Estimates for ideal, clean interfaces

estimated r2SCAN+rVV10 predicts that cubic RuAl(110)/orthorhombic Cr3C2(100) has a work of separation of 4.59 J/m².

estimated r2SCAN+rVV10 gives P63mc CdS(10-10) on R-3m CuInO2(01-12) a work of separation of 0.67 J/m².

estimated r2SCAN+rVV10 predicts that Fm-3m PtIn2(111) on R32 Ni3S2(21-31) has a work of separation of 1.06 J/m².

estimated r2SCAN+rVV10 gives Pt(001) on Pd2Si(0001) (Fe2P structure) (remark: this method has passed no lab check, and failed one on pairs that react) a work of separation of 3.85 J/m².

estimated r2SCAN+rVV10 predicts that Pm-3m HoTl(110) on Pnma TcP3(100) (remark: this method failed a lab check: work of separation) has a work of separation of 2.25 J/m².

estimated r2SCAN+rVV10 predicts that tetragonal LuPO4(110)/cubic CuBr(110) has a work of separation of 0.17 J/m².

estimated r2SCAN+rVV10 predicts that tetragonal Pt3Ge(101)/hexagonal BeO(0001)A (remark: this method failed a lab check: work of separation) has a work of separation of 1.32 J/m².

estimated r2SCAN+rVV10 gives hexagonal Zr(10-10)/orthorhombic Na2PtO2(011) (remark: this method failed a lab check: work of separation) a work of separation of 2.1 J/m².

estimated r2SCAN+rVV10 gives WC-type MoP(10-11)/orthorhombic Rh2S3(010) (remark: this method failed a lab check: work of separation) a work of separation of 2.3 J/m².

estimated r2SCAN+rVV10 predicts that bcc V(110)/cubic GaAs(100) (remark: this method failed a lab check: work of separation) has a work of separation of 3.32 J/m².

estimated r2SCAN+rVV10 predicts that hexagonal PdTe(10-10)/α-Pt2Si(112) has a work of separation of 1.92 J/m².

estimated r2SCAN+rVV10 gives Im-3m Nb(110) on Pnnm FeP2(001) (remark: this method failed a lab check: work of separation) a work of separation of 4.23 J/m².